These calculated values have been blurred a little, so none is exact

We ran approximate HSE06 on a vacant O site in quartz (O2Si) (P3221, No. 154) (remark: at or just beyond a band edge in HSE06) and found that its trap level Et − Ev (2−/−) is 8.69 eV.
When Si on the Ge site neighboring Al on the Ge site in hexagonal GeO2 is calculated with approximate HSE06, the trap level Et − Ev (−/0) is 1.88 eV.
We ran approximate HSE06 on La on Hf's site next to Sr on Hf's site in HfZrO4 (Pc) (an ordered alloy) (remark: the host may rearrange around La_Hf–Sr_Hf(-1)) and found that its trap level Et − Ev (−/0) is 0.72 eV.
We ran approximate HSE06 on Si on the Zr site neighboring Ge on the Zr site in baddeleyite (O2Zr) and found that its trap level Et − Ev (0/+) is 0.97 eV.
We ran approximate HSE06 on N on O's site next to interstitial F in monoclinic HfO2 (P21/c) (remark: N_O–F_i(+2) can rearrange into a lower defect; the host may rearrange around N_O–F_i(+2); N_O–F_i(0) can rearrange into a lower defect; N_O–F_i can rearrange into a lower defect) and found that its trap level Et − Ev (0/2+) is 1.75 eV.